compound & method & remark & density [g/cc] \\
\hline
amorphous aluminum yttrium silicon oxide (Y/(Al+Y+Si) = 0.32, Si/(Al+Y+Si) = 0.21) & ML-r2SCAN+rVV10 & a learned potential made the glass & 3.71 \\
amorphous MgSiON (20.9 at.% Mg, 20.9 at.% Si, 48.8 at.% O and 9.3 at.% N) & ML-r2SCAN+rVV10 & a learned potential made the glass & 2.83 \\
amorphous germanium niobium titanium oxide (Nb/(Ge+Nb+Ti) = 0.35, Ti/(Ge+Nb+Ti) = 0.24) & ML-r2SCAN+rVV10 & a learned potential made the glass & 3.95 \\
amorphous W-Y-Zr-Al (34 at.% Y, 17 at.% Zr and 13 at.% Al, balance W) & ML-r²SCAN & a learned potential made the glass & 8.43 \\
amorphous tantalum gallium lanthanum oxide (Ga/(Ta+Ga+La) = 0.39, La/(Ta+Ga+La) = 0.07) & ML-r2SCAN+rVV10 & a learned potential made the glass & 6.71 \\
amorphous aluminum silicon hafnium oxide (Al0.91Si0.07Hf0.02O1.545) & ML-r2SCAN+rVV10 & a learned potential made the glass & 3.31 \\
amorphous P71Ge4Te25 & ML-r2SCAN+rVV10 & a learned potential made the glass & 3.87 \\
amorphous Co64Te23Sr13 oxide & ML-r2SCAN+rVV10 & a learned potential made the glass & 5.29 \\